Surrogate-model predictions

* cadmium telluride, complex formed by a boron-for-cadmium substitution and an interstitial hydrogen atom: ML-predicted HSE06 hybrid DFT Eb (Fermi level in the middle of the gap, energy cost of separating the pair) 0.09 eV
* aluminum nitride, complex formed by an arsenic-for-nitrogen substitution and a gallium-for-aluminum substitution: ML-HSE06 hybrid DFT (remark: shallow levels aren't counted) charge-state transition level (2+/1+) referenced to the VBM 0.72 eV
* gallium(III) nitride, complex formed by a titanium-for-gallium substitution and an interstitial fluorine atom: ML-HSE06 hybrid DFT Eb (Fermi level in the middle of the gap, energy cost of separating the pair) 0.97 eV
* 4H-silicon carbide, vacancy-mediated chromium diffusion on the silicon sublattice, q=0: surrogate HSE06 hybrid DFT migration barrier 5.65 eV
* CuAu-I ordered In0.5Ga0.5As, complex formed by a titanium-for-gallium substitution and an interstitial nickel atom, an ordered alloy: ML-HSE06 hybrid DFT Eb (Ti_{Ga}^• + Ni_{i}^× -> (Ti_{Ga}–Ni_{i})^•, energy cost of separating the pair) 0.13 eV
* cubic Sc2O3 (Ia-3), Ti on Sc's site next to interstitial Cu: ML-predicted HSE06 hybrid DFT Eb (Ti_{Sc}^• + Cu_{i}^•• -> (Ti_{Sc}–Cu_{i})^•••, energy cost of separating the pair) -0.29 eV
* beta-gallia (C2/m), complex formed by antisite oxygen on the gallium sublattice and a tin-for-gallium substitution: ML-HSE06 hybrid DFT (remark: shallow levels aren't counted) charge-state transition level (3+/2+) referenced to the VBM 0.6 eV
* m-hafnium dioxide, complex formed by an aluminum-for-hafnium substitution and an interstitial vanadium atom: ML-predicted HSE06 hybrid DFT (remark: shallow levels aren't counted) charge-state transition level (2+/1+) under the CBM 2.78 eV
* sapphire (aluminium oxide), complex formed by a copper-for-aluminum substitution and an interstitial iron atom: ML-predicted HSE06 hybrid DFT Eb (Cu_{Al}′ + Fe_{i}^••• -> (Cu_{Al}–Fe_{i})^••, energy cost of separating the pair) 2.24 eV
* diamond-cubic carbon, Nb_{i} migration, q=0: surrogate r2SCAN meta-GGA migration barrier 3.1 eV
* CaF2 (Fm-3m), As on Ca's site next to B on Ca's site: ML-predicted HSE06 hybrid DFT Eb (neutral defects, energy cost of separating the pair) 3.63 eV
* IGZO (P2/m), complex formed by a sodium-for-indium substitution and an interstitial fluorine atom, an ordered alloy: surrogate HSE06 hybrid DFT Eb (Na_{In}′ + F_{i}^× -> (Na_{In}–F_{i})′, energy cost of separating the pair) 1.36 eV